Machine-learning estimates, not calculations

Task: estimate the estimated r²SCAN+rVV10 result for the Pt(100)/La2Si2O7(001) interface (remark: this method failed a lab check: work of separation).
Answer: work of separation 1.28 J m⁻²

Q: What does estimated r²SCAN+rVV10 give for the BaNbO3(110)/Mo3Te4(11-20) interface?
A: The work of separation is 0.93 J m⁻².

Q: What does estimated r²SCAN+rVV10 give for I-4 Ni3P(110) on Pm-3m NbRh3(110)?
A: The work of separation is 3.5 J m⁻².

Q: What does estimated r²SCAN+rVV10 give for Fd-3m Y2Ti2O7(110) on Cmcm Sr2Ta2O7(010)?
A: The work of separation is 1.01 J m⁻².

Task: estimate the estimated r²SCAN+rVV10 result for the MnPt(101)/NbSb2(20-1) interface.
Answer: work of separation 2.26 J m⁻²

Task: estimate the estimated r²SCAN+rVV10 result for the Pd2B(010)/SrCaSi(101) interface (remark: this method failed a lab check: work of separation).
Answer: work of separation 2.39 J m⁻²

Q: What does estimated r²SCAN+rVV10 give for C2/m TaSb2(10-1) on P6/mmm La10Si8O3(10-10)?
A: The work of separation is 1.68 J m⁻².

Task: estimate the estimated r²SCAN+rVV10 result for the ZrTe(10-10)/NiB(010) interface.
Answer: work of separation 0.91 J m⁻²